| formula | method | remark | result |
|---|---|---|---|
| Lu3In on amorphous SiO2 | ML-r2SCAN meta-GGA | a learned potential made the glass | unrelaxed interfacial separation energy per unit area 2.62 J/m^2 |
| V(110) on a C(001) (diamond type) substrate | ML-r2SCAN+rVV10 with HSE06 band edges | - | n-type Schottky barrier height 4.07 eV |